Compound, Symmetry, Method, Optical absorption edge at 1 μm⁻¹ (direct transitions only) [eV]
tetragonal Cs₂CuICl₆, I4/mmm, ML-r2SCAN+rVV10 shifted to the HSE06 gap, 0.99
triclinic C₁₂H₃₆AgBiI₁₂Sb₄, P1̄, ML-r2SCAN+rVV10 shifted to the HSE06 gap, 2.85
monoclinic Sr₇Y₇Cu₇Ge₂Te₁₄S₁₀, P2₁/c, ML-r2SCAN+rVV10 shifted to the HSE06 gap, 1.75
La7CrC9N21, P21/c, ML-r2SCAN shifted to the HSE06 gap, 2.46
K4NaLiSc2Br12, Cmmm, ML-r2SCAN shifted to the HSE06 gap+SOC, 4.21
rhombohedral LaIrS₃, R3̄, ML-r2SCAN+rVV10 shifted to the HSE06 gap, 2.16
monoclinic HAgMgS₂, P2/c, ML-r2SCAN+rVV10 shifted to the HSE06 gap, 3.25
orthorhombic HgCd₃S₄, P2₁2₁2₁, ML-r2SCAN+rVV10 shifted to the HSE06 gap, 1.76
MgAu2F8, C2/m, ML-r2SCAN+rVV10 shifted to the HSE06 gap, 4.24
Rb3Sr2PaPo6, C2/m, ML-r2SCAN+rVV10 shifted to the HSE06 gap, 2.20
tetragonal CaSnO₃, I4/mcm, ML-r2SCAN shifted to the HSE06 gap, 4.39
LiTl2GaF6, Fm-3m, ML-r2SCAN shifted to the HSE06 gap, 5.51